Note: every value here is a machine-learned estimate of the named method's result; none was calculated or measured. Some random noise has been added.

The value we adopt for the surrogate r2SCAN best-site segregation energy of interstitial nitrogen at the interface of Bi on Si(001) (remark: an idealized interface) is about -1.5 eV.
Question: For the Al_Si substitutional defect where a-Ta0.9Nb0.1O2.5 meets Si(001) (remark: an idealized interface; a learned potential made the glass), what is the segregation energy (minimum dopant energy over interface sites minus its energy within the semiconductor) in surrogate r2SCAN? Answer: -1.0 eV.
With the surrogate r2SCAN functional, the interfacial segregation energy (energy at the preferred interface site, taking the semiconductor interior as zero) for indium at a site normally held by Ge at the junction of C49-TiSi2 (C49) and Ge(110) (remark: an idealized interface) works out to about -0.54 eV.
With surrogate r2SCAN, the interfacial dopant segregation energy for the sulfur-on-Si substitution at the interface of SiGe(001) with an overlayer of Ta5Si3 (remark: an idealized interface) is about -3.38 eV.
The surrogate r2SCAN data give the segregation energy (minimum dopant energy over interface sites minus its energy within the semiconductor) for magnesium occupying one Si site located at the Si(001)/a-Zr0.6Tm0.4O1.54N0.17 boundary (remark: an idealized interface; a learned potential made the glass) as -6.5 eV.
Surrogate r2SCAN predicts the segregation energy (negative when the best interface site is more stable than a site inside the semiconductor) for one ruthenium atom in an interstitial position at the boundary between SiGe(001) and a film of Ni3Si (Cu3Au type) (remark: an idealized interface) to be -2.3 eV.
[surrogate r2SCAN] The interface segregation energy (lowest-energy interface site minus semiconductor bulk site) for a substitutional antimony atom where BaGe6 meets Si(001) (remark: an idealized interface) is -1.83 eV.
The segregation energy (dopant energy at the best interface site minus that inside the semiconductor) that surrogate r2SCAN assigns to the sodium interstitial in the interfacial region of Zr5Ge3 (Mn5Si3 type)/Si(111) (remark: an idealized interface) is about -1.6 eV.
According to surrogate r2SCAN, the best-site segregation energy (interface minus semiconductor interior) for a single oxygen interstitial at the junction of Nb (bcc) and SiGe(110) (remark: an idealized interface) equals -1.57 eV.
This section concerns an interstitial nickel atom at the interface that Si(001) forms with ScNiGa2 (remark: an idealized interface), whose bulk-to-interface transfer energy (dopant energy at the best interface site minus that in the semiconductor) in surrogate r2SCAN is -2.1 eV.
System: one zinc atom in place of a host Ge atom at the junction of Cu and Ge(110) (remark: an idealized interface); functional: surrogate r2SCAN; segregation energy (final minus initial energy as the dopant leaves the semiconductor interior for the best interface site): -0.17 eV.
If surrogate r2SCAN is used for a single iron interstitial at the boundary between Ge(111) and a film of Tl (hcp) (remark: an idealized interface), the resulting segregation energy (final minus initial energy as the dopant leaves the semiconductor interior for the best interface site) is -1.06 eV.
We report the surrogate r2SCAN segregation energy (final minus initial energy as the dopant leaves the semiconductor interior for the best interface site) for substitutional indium on the Si site at the Si(001) face beneath a layer of LaCu2 (remark: an idealized interface) as -1.94 eV.
With exchange and correlation described by surrogate r2SCAN, the interface segregation energy (referenced to the dopant inside the semiconductor, negative if the best interface site attracts it) for the NiGa/Si(001) heterointerface hosting interstitial sodium (remark: an idealized interface) is -1.62 eV.
For an extra molybdenum atom between lattice sites sitting between the Yb film and the SiGe(110) surface (remark: an idealized interface), the segregation energy per atom (most stable interface position minus a position inside the semiconductor) expected from surrogate r2SCAN is about -1.8 eV.
